Surrogate-model predictions

Q: What does estimated r²SCAN+rVV10 give for cubic Mo₃Ga(110) deposited on face-centered cubic Ag(111)?
A: The separation work is 2.88 J m-2.

Task: estimate the estimated r²SCAN+rVV10 result for P42/mnm RuO2(110) on Pm-3m MgPd(110).
Answer: separation work 2.48 J m-2

Task: estimate the estimated r²SCAN+rVV10 result for cubic GaN(100) deposited on rhombohedral Ca₂PI(101̄4).
Answer: separation work 2.12 J m-2

Q: What does estimated r²SCAN+rVV10 give for hexagonal YCuO₂(101̄0) deposited on rhombohedral CuInO₂(011̄2)?
A: The separation work is 0.97 J m-2.

Q: What does estimated r²SCAN+rVV10 give for anti-K2NiF4-type Ca₄Bi₂O(001) deposited on orthorhombic Ba₂ZnAs₂(010)?
A: The separation work is 0.88 J m-2.

Task: estimate the estimated r²SCAN+rVV10 result for hexagonal Ru(101̄1) deposited on orthorhombic AgCuS(100) (remark: this method failed a lab check: work of separation).
Answer: separation work 2.99 J m-2

Q: What does estimated r²SCAN+rVV10 give for Li₂O(111) covered by Pb(001) (remark: this method failed a lab check: a work of adhesion's change between two substrates)?
A: The ideal work of separation (W_sep) is 0.34 J m-2.

Q: What does estimated r²SCAN+rVV10 give for I4/mmm ZrH2(112) on Fm-3m Pt(100)?
A: The separation work is 4.15 J m-2.

Task: estimate the estimated r²SCAN+rVV10 result for B2 TbZn(110) deposited on tetragonal BaTiO₃(210) (remark: this method failed a lab check: work of separation).
Answer: separation work 2.16 J m-2

Q: What does estimated r²SCAN+rVV10 give for face-centered cubic Ag(100) deposited on cubic Ir₃Ge₇(100)?
A: The separation work is 1.91 J m-2.

Task: estimate the estimated r²SCAN+rVV10 result for tetragonal Ga₂AsP(100) [zincblende (110)] deposited on tetragonal NiF₂(100).
Answer: separation work 0.37 J m-2

Q: What does estimated r²SCAN+rVV10 give for orthorhombic TiGe₂(111) deposited on tetragonal Ba₂OTe(001) (remark: this method failed a lab check: work of separation)?
A: The separation work is 0.52 J m-2.